Surrogate-model predictions

At the ML-predicted HSE06 level, Ta replacing an In atom next to the In vacancy in zinc-blende InP shows a complex binding energy with E_F at the valence band's top of 0.33 eV. According to ML-predicted HSE06, the Li_i defect paired with Ga occupying one O site at nearest-neighbour distance in β-Ga2O3 has a binding energy (positive if they attract) (Fermi level at mid-gap) of -0.87 eV. At the ML-estimated HSE06 level, Ba at a site normally held by In as a nearest neighbour of substitutional Sc on the In site in crystalline InGaZnO4, with Ga and Zn ordered in rows shows a pair binding energy (Ba_In(+1) + Sc_In(0) → Ba_In–Sc_In(+1)) of 0.23 eV. At the ML-predicted HSE06 level, the 1NN complex of the Al-on-Y substitution with B at a site normally held by Y in bixbyite Y2O3 shows a binding energy (positive if they attract) (between neutral defects) of 0.58 eV. According to estimated HSE06, interstitial carbon diffusion in HfO2 [P21/c] (monoclinic, charge 0) has a migration barrier of 2.35 eV. At the estimated HSE06 level, Cd on Al's site next to interstitial Mn in θ-Al2O3 (remark: shallow levels aren't counted) shows a +1/0 thermodynamic level (from VBM) of 3.39 eV. At the ML-r2SCAN level, migration of interstitial Ba in YOF [R-3m] (rhombohedral, charge +2) shows an activation energy for migration of 2.09 eV. At the ML-predicted DFT-HSE06 level, vanadium migration by the interstitial mechanism in MoS2 [P63/mmc] (bulk 2H, charge +2) shows a migration barrier of 1.41 eV.